Estimated by a model fitted to DFT

monazite NdPO4 (001)/tetragonal Pr2O2Te (101) by ML-estimated r2SCAN+rVV10 => work of separation 0.92 J/m²
hexagonal Pm (0001)/tetragonal ZrH2 (101) by ML-estimated r2SCAN+rVV10 => work of separation 1.99 J/m²
P6/mmm YB2(11-20) on Fm-3m RbCl(110) by ML-estimated r2SCAN+rVV10 (remark: this method failed a lab check: work of separation) => work of separation 0.54 J/m²
trirutile Bi2MgO6 (100)/rhombohedral AlF3 (01-12) by ML-estimated r2SCAN+rVV10 => work of separation 1.75 J/m²
P63/mmc AlTi4N3(0001) on I-42d AgAlTe2(110) by ML-estimated r2SCAN+rVV10 (remark: this method failed a lab check: work of separation) => work of separation 2.37 J/m²
Fm-3m CoSi2(110) on P63/mmc Re(10-10) by ML-estimated r2SCAN+rVV10 => work of separation 4.85 J/m²
Pnma Fe3C(110) on P63/mmc WS2(0001) by ML-estimated r2SCAN+rVV10 (remark: this method failed a lab check: work of separation) => work of separation 0.75 J/m²
orthorhombic Cu3Ge (100)/trigonal La2O3 (0001) by ML-estimated r2SCAN+rVV10 (remark: this method failed a lab check: work of separation) => work of separation 0.74 J/m²
tetragonal Fe2B (001)/hexagonal Ho (0001) by ML-estimated r2SCAN+rVV10 => work of separation 4.01 J/m²
α-V3S (101)/hexagonal LaBr3 (10-10) by ML-estimated r2SCAN+rVV10 (remark: this method failed a lab check: work of separation) => work of separation 0.7 J/m²
trigonal HfTe2 (0001)/rock-salt ErAs (100) by ML-estimated r2SCAN+rVV10 => work of separation 0.46 J/m²
CrB-type NiB (111)/cubic YP (100) by ML-estimated r2SCAN+rVV10 => work of separation 1.66 J/m²